Properties predicted by machine learning for known or invented materials

Within ML-r²SCAN, Pr2PdGa7 (space group P4mm) is found to have an interband ε2 (2 eV) of 28.1.
SrPtGe<sub>4</sub> (space group Cmcm) was studied in ML-r²SCAN, where its reflectance (450 nm) equals 58.8 %.
Ba<sub>3</sub>BeO<sub>4</sub> (space group Pmn2<sub>1</sub>) was studied in ML-r²SCAN, where its largest longitudinal e equals 1.03 C/m².
Within ML-r2SCAN+U, Cu(ZrO)<sub>2</sub>(PO<sub>4</sub>)<sub>2</sub> (space group C2) is found to have a magnetisation of 0.039 T.
Within ML-GGA-PBEsol, Ni<sub>2</sub>SiSb (space group P-6m2) is found to have a Young's modulus of 164 GPa.
Within ML-r2SCAN+rVV10, amorphous La53W47 at 2.360 g/cm³ (remark: a learned potential made the glass; the potential biases the coordination) is found to have a mean coordination of 9.0.
Within ML-r²SCAN, Mg<sub>3</sub>Sc<sub>6</sub>Ga<sub>4</sub>Co<sub>2</sub> (space group P4/mmm) is found to have a reflectance (dip in reflectance) of 49.6 %.
Within ML-r²SCAN, Ti2VGa2PdN2 (space group P4/mmm) is found to have a states at Fermi level of 0.420 per eV per atom.